MnRhO4 (I41md)
functional: ML-r2SCAN+U
CIELAB lightness L*: 62.1

ZnMoV(PO4)2(OH)2 (P-1)
functional: ML-r2SCAN+U
energy offset ΔE to the next same-spin valence band: 0.066 eV

NiPd12In3 (P4/mmm)
functional: ML-r2SCAN
cohesive energy with SOC: 4.15 eV per atom

orthorhombic Cu2ZnSiS4, Nb dopant on a Si site (Nb_Si)
functional: ML-r2SCAN with HSE06 band edges
remark: further charges may be stable
(+/0) level's depth below the conduction band minimum: 1.64 eV

Hf2AsTe (P63/mmc)
functional: ML-r2SCAN
single-crystal elastic constant C11: 165 GPa

ScNbCo6 (P4/mmm)
functional: ML-r2SCAN
largest atom-resolved magnetic moment: 1.61 μ_B

CaMn2Si2H6C4O12 (P212121)
functional: ML-r2SCAN+U
single-crystal elastic constant C12: 36 GPa

Ba5Mn6Al6Te6Ir2 (F222)
functional: ML-r2SCAN
volume per atom: 26.6 Å^3/atom